Estimates, from a fitted model

Columns: ML-estimated second-order elastic constant C12 [gigapascals]; ML-estimated energy of formation [eV atom⁻¹]
Mg0.87Mn0.13H2O2 [P-3m1] = 45 -1.82
La3Be = 24 -0.03
LiIn2S4Ag = 39 -0.81
Sb7Si3 = 24 0.00
TmBRuO5 = 130 -2.55
Cd4Hg5Se9 = 43 -0.44
EuIn [Pm-3m] = 25 -0.58
Ni3Ag = 130 0.09
BeAg6Se4 = 49 -0.25
YFe2B2C = 120 -0.45
PbNi0.3Nb0.7Se3 = 25 -0.64
Ce2CoGe2O9 = 100 -2.61
Sn4H6Se6S = 14 -0.22
BaSiH2O4 = 38 -2.53
SmAl3Cl12 = 8 -2.03
MnAlGa2 = 66 -0.19
ScMg2Se2C = 50 -1.17
ErS4V [I41/amd] = 23 -1.41
RbCdInSb2 = 18 -0.34
Ti0.4Ni1.6 = 150 -0.34
Ni0.42Pd0.58 = 130 -0.04
Cu0.98Ag0.02 = 120 0.00
Zr0.6Hf0.4C0.94 = 110 -1.09
CsKBr2 = 6.6 -2.07